Sc<sub>2</sub>AgIr<sub>5</sub>Co<sub>2</sub> (R3m) by ML-r2SCAN -> interband ε2 (1.5 eV) 41.9
La<sub>21</sub>Cu<sub>4</sub>Ag<sub>2</sub>Pt<sub>6</sub> (I4cm) by ML-r2SCAN -> interband ε2 (1.5 eV) 29.3
BaCu6Zn6 (Immm) by ML-r2SCAN -> interband ε2 (1.5 eV) 24.8
Ca<sub>2</sub>AuO<sub>3</sub> (Immm) by ML-r2SCAN -> interband ε2 (1.5 eV) 0.248